Co6Sn2B [Fm-3m], (3 3 1) surface plane | ML-r2SCAN meta-GGA | work function φ: 4.46 eV
melt-quenched amorphous Bi62H38 (at.%, density 2.068 g/cm³) | ML-r2SCAN meta-GGA (remark: a learned potential made the glass) | total dielectric constant (electronic + ionic): 24.5
Sr7Ni2Sb7 [Cmme], (001) surface | ML-r²SCAN+rVV10 | work function φ: 3.21 eV
Sr3Ga3SbSi2O14 [P321] | ML-r²SCANh (remark: without LO-TO splitting) | highest Γ-point phonon frequency: 997 1/cm
BePt2S3 [R-3m], (01-15) surface plane | ML-r2SCAN meta-GGA | surface energy σ: 0.67 J m-2
CrSi–AlGaAs2 (001) interface | ML-r2SCAN meta-GGA | interface energy E_int: 1.88 J m-2
melt-quenched amorphous In17Ge44Te39 (at.%) | ML-r2SCAN meta-GGA (remark: a learned potential made the glass) | total dielectric constant (electronic + ionic): 29.8
ScHf3Ir12 [P4/mmm], (1 1 2) surface plane | ML-r2SCAN meta-GGA | E_ads(S) from r2SCAN: -2.93 eV
Sr4MgAu [P21/m] | ML-r2SCAN meta-GGA | plasma frequency ω_p: 2.25 eV
CuBi2O4 [I-42d] | ML-r²SCAN+U (remark: without LO-TO splitting) | highest Γ-point phonon frequency: 600 1/cm
BaMoO4 [P2_1/c], Ba-site vacancy (VBa) | ML-r²SCAN with HSE06 band edges (remark: further charges may be stable) | acceptor ionization energy (0/−): 1.57 eV
KGdS2 [R-3m] | ML-r²SCAN+rVV10 | bulk modulus B: 47.6 GPa
PbSnBr6 [P-3m1] | ML-r2SCAN meta-GGA | high-frequency dielectric constant ε_∞ (r2SCAN): 4.00
Mn3NBi [Cmmm] | ML-r2SCAN meta-GGA | estimated band gap: 0.00 eV
In0.5Ga0.5As0.9375P0.0625/Zn0.9375Cd0.0625S0.125Se0.875 heterojunction grown on InP(110) | ML-HSE06 + spin-orbit coupling (remark: this method failed a lab check) | valence band offset of the first layer with respect to the second layer: 0.81 eV
Al0.625Ga0.375As/Si0.5Ge0.5 heterojunction grown on Ge(110) | ML-HSE06 + spin-orbit coupling (remark: this method failed a lab check) | valence band offset of the first layer with respect to the second layer: -0.62 eV